Rough figures, taken from calculations and perturbed at random.

Using approximate r2SCAN+rVV10 with HSE06 band edges, we find that the CBM of La2O2Se relative to Cu2MgSiS4 for lanthanum oxyselenide (01-11) grown on Cu2MgSiS4(110) is -0.48 eV.
Note that the approximate r2SCAN+rVV10 with HSE06 band edges CBM of CdSnP2 relative to BaCu2O2 for cadmium tin phosphide (100) grown on BaCu2O2(001) is -1.1 eV.
For the CBM of Sr4As2O relative to GeO2 for Sr4As2O(001) grown on trigonal germanium dioxide (10-11), the approximate r2SCAN+rVV10 with HSE06 band edges value is about 0.8 eV.
With the approximate r2SCAN+rVV10 with HSE06 band edges functional, the CBM of CdS relative to PbS for hexagonal cadmium sulfide (0001)A grown on lead sulfide (111) works out to about -0.52 eV.
For AlInAs2(100) [zincblende (110)] grown on Bi2OS2(001), we find the approximate r2SCAN+rVV10 with HSE06 band edges CBM of AlInAs2 relative to Bi2OS2 to be about 0.89 eV.
Modelling hexagonal zinc sulfide (10-10) [4H polytype] grown on strontium metaniobate (011) with approximate r2SCAN+rVV10 with HSE06 band edges, one finds that the CBM of ZnS relative to SrNb2O6 is about -0.11 eV.
We report the approximate r2SCAN+rVV10 with HSE06 band edges CBM of InP relative to CdSe for indium phosphide (110) grown on cubic cadmium selenide (110) as 0.41 eV.
Evaluating the CBM of Tm2O2S relative to BaF2 for thulium oxysulfide (0001) grown on barium fluoride (111) (remark: 4f levels left out) with approximate r2SCAN+rVV10 with HSE06 band edges gives -0.30 eV.
In this work, the CBM of BN relative to BaZrO3 for hexagonal boron nitride (0001) grown on barium zirconate (100) at the approximate r2SCAN+rVV10 with HSE06 band edges level is about 0.5 eV.
The predicted CBM of VFeSb relative to BaSrTi2O6 for VFeSb(110) grown on BST50(100) [perovskite (110)], using approximate r2SCAN+rVV10 with HSE06 band edges, is 0.8 eV.
The value we adopt for the approximate r2SCAN+rVV10 with HSE06 band edges CBM of Ba3MgNb2O9 relative to ScAlN2 of barium magnesium niobate (0001) grown on ScAlN2(100) [wurtzite (11-20)] is -0.84 eV.
Approximate r2SCAN+rVV10 with HSE06 band edges puts the CBM of SiO2 relative to CaMg2Bi2 for trigonal silica(10-10) grown on CaMg2Bi2(0001) at about 1.9 eV.
This section concerns F-43m GaSb(111)A on P63/mmc MoSe2(0001), whose CBM of GaSb relative to MoSe2 in approximate r2SCAN+rVV10 with HSE06 band edges is 0.4 eV.
The short answer is that the approximate r2SCAN+rVV10 with HSE06 band edges CBM of SiO2 relative to MoS2 for trigonal silica(10-10) grown on hexagonal molybdenum disulfide (0001) is about 2.3 eV.
We consider cubic zinc sulfide (100) grown on Sr3As4(110), for which the approximate r2SCAN+rVV10 with HSE06 band edges CBM of ZnS relative to Sr3As4 is 1.36 eV.
For the CBM of CdCl2 relative to GeSe of cadmium chloride (0001) grown on germanium selenide (100), approximate r2SCAN+rVV10 with HSE06 band edges yields -0.37 eV.
The table lists the approximate r2SCAN+rVV10 with HSE06 band edges CBM of BaNiO3 relative to Li2PdO2 for barium nickelate (10-10) grown on Li2PdO2(001) as -1.37 eV.
The approximate r2SCAN+rVV10 with HSE06 band edges data give the CBM of Ba4Sb2O relative to BaTe for I4/mmm Ba4Sb2O(101) on Fm-3m BaTe(100) as about -0.05 eV.
